Surrogate-model predictions.

VB2/Si(111) / ML-r²SCAN / interface energy: 1.58 J/m²
NiSi2/α-Ga2O3(0001) / ML-r²SCAN / interface energy: -0.67 J/m²
CoAs/ZnSe(110) / ML-r²SCAN / interface energy: 1.28 J/m²
ErPt2 on InAlP2(001) / ML-r²SCAN / interface energy: 0.26 J/m²
Pd2Ga/β-Ga2O3(100) / ML-r²SCAN / interface energy: 1.72 J/m²
Ti5Si3 on AlGaN2(000-1) / ML-r²SCAN / interface energy: 0.27 J/m²
NbN on InAs(001) / ML-r²SCAN / interface energy: 0.54 J/m²
Zr5Pb3 on ZnO(000-1) / ML-r²SCAN / interface energy: -3.10 J/m²
LaPt5/Ge(001) / ML-r²SCAN / interface energy: 0.00 J/m²
PdPb2 on ZnSe(110) / ML-r²SCAN / interface energy: 0.53 J/m²
MgCu2/CdTe(110) / ML-r²SCAN / interface energy: 0.33 J/m²
PtSi/BP(001) / ML-r²SCAN / interface energy: 0.87 J/m²
TaGe2/Ge(001) / ML-r²SCAN / interface energy: 1.26 J/m²
YIr/β-Ga2O3(-201) / ML-r²SCAN / interface energy: -2.29 J/m²
NbCrN/SiGe(110) / ML-r²SCAN / interface energy: 0.62 J/m²
AuSn/Cd2SeTe(110) / ML-r²SCAN / interface energy: 0.51 J/m²
Pd on Si(001), with segregated C / ML-r²SCAN / interface energy: -3.18 J/m²
TaNi3/Ga2AsP(110) / ML-r²SCAN / interface energy: 0.99 J/m²
NiSi2/AlGaAs2(001) / ML-r²SCAN / interface energy: 0.86 J/m²
TiNi3/ZnO(000-1) / ML-r²SCAN / interface energy: -0.49 J/m²
Y2In on Si(110), with segregated Ge / ML-r²SCAN / interface energy: -0.46 J/m²
ScIr2/GaAs(110) / ML-r²SCAN / interface energy: 0.39 J/m²
Ta2Co on ZnO(10-10) / ML-r²SCAN / interface energy: -0.33 J/m²
Mo3Si on 6H-SiC(000-1) / ML-r²SCAN / interface energy: 2.23 J/m²